As_S in Li4 P2 S6 (P-3m1, #164) was studied in ML-r²SCAN with HSE06 band edges (remark: further charges may be stable), where its transition level above valence band (+1/0) equals 1.29 eV.

Within ML-r²SCAN, V_Ge^{0} in Ga7 Ge1 Ni2 Y2 (I4mm, #107) (at the Ge-rich extreme) is found to have a formation energy of 0.98 eV.

Br1 Cl4 N1 Sc4 (C2/m, #12) was studied in ML-r²SCAN, where its shear modulus equals 20.2 GPa.

RbInAs2O7 (P-1) was studied in ML-r²SCAN, where its hole mass equals 8.9 m_e.

Within ML-r²SCAN+rVV10 with HSE06 band edges, monolayer MoSe2 on Pb(110) (remark: this method failed a lab check) is found to have an electron barrier of 0.45 eV.

Within ML-r²SCAN and r²SCAN+rVV10, Gd1 P5 (P21/m, #11) is found to have a static dielectric constant of 13.9.

a P-3m1 CaMg2Bi2(0001)/Pnnm indium monosulfide (010) heterostructure was studied in ML-r²SCAN+rVV10 with HSE06 band edges, where its valence offset (film less substrate) equals 1.59 eV.

Within ML-HSE06, Cr1 F6 Li2 Ni1 (I4/mmm, #139) is found to have a predicted band gap of 3.46 eV.